Properties predicted by machine learning for possibly hypothetical materials

We ran ML-r²SCAN+rVV10 with HSE06 band edges on a fcc Pd(100) contact on tetragonal Ca2ZnN2(001) (remark: this method failed a lab check) and found that its n-type Schottky barrier is 1.03 eV.
We ran ML-PBEsol on the (110) surface of Fe4NiB3 (space group I4/mcm) and found that its γ_surf is 3.00 J m⁻².
We ran ML-r2SCAN on an isolated W impurity in face-centered cubic gold and found that its heat of solution with respect to the pure elemental solute is 2.44 eV.
When amorphous SiO2/HfO2 with an oxide layer of 75% Ge and 25% Ga is calculated with ML-r2SCAN (remark: a learned potential made the glass; this method failed a lab check; the HfO2 is largely crystalline), the threshold voltage shift ΔV_th is -0.006 V.
We ran ML-HSE06+SOC on InP0.625As0.375/In0.125Ga0.875As0.8125P0.1875 (substrate: Al0.5Ga0.5P(001)) (remark: this method failed a lab check) and found that its VBM of InAs0.375P0.625 relative to In0.125Ga0.875As0.8125P0.1875 is 0.04 eV.
When the (001) surface plane of La3TiZn10Ag (space group #75) is calculated with ML-RPBE, the RPBE adsorption energy of N is -1.16 eV.
We ran ML-HSE06+SOC on Ga0.9375Al0.0625N/Ga0.9375In0.0625N (substrate: GaN(0001)) (remark: this method failed a lab check) and found that its CBM of In0.0625Ga0.9375N relative to Al0.0625Ga0.9375N is -0.25 eV.
When crystalline V3W on amorphous SiO2 is calculated with ML-r2SCAN (remark: a learned potential made the glass), the unrelaxed work of separation is 2.69 J m⁻².